Source of all values: a machine-learned model estimating the named method's output, not calculations or measurements. Some random noise has been added.

At the surrogate r2SCAN+rVV10 level, the relaxed work of separation (cost per unit area of detaching the film, with the impurity on the more favourable face) for an overlayer of Mo (110) on Mo2N (001) (anti-anatase type) with hydrogen at a coverage of 0.62 ML at the buried interface (remark: this method has passed no lab check, and failed one on pairs that react) is 3.0 J/m^2.
Result for vanadium at an interstitial site trapped by a cluster of three Zn substituted next to a vacancy in diamond cubic Si (Fd-3m), surrogate HSE06 level, incremental binding energy (separate cluster and interstitial minus the combined complex, all neutral): 1.63 eV.
Note on Ru_La-Ti_La in hexagonal lanthana (#164): binding energy (positive if they attract) (between neutral defects) with surrogate HSE06 is 1.22 eV.
We consider the RhGa (relaxed from COD 1540930)/SiGe (110) interface with a single scandium interstitial (remark: an idealized interface), for which the surrogate r²SCAN bulk-to-interface transfer energy (dopant energy at the best interface site minus that in the semiconductor) is about -3.0 eV.
We consider the CuPd (110)-on-In2O3 (110) (bixbyite structure) interface carrying 4.1 atoms of nitrogen per square nanometre (remark: this method failed a lab check: a work of adhesion's change between two substrates), for which the surrogate r2SCAN+rVV10 work of separation (relaxed separated slabs minus the joined interface, per unit area, with the impurity on its preferred side) is 1.23 J/m^2.
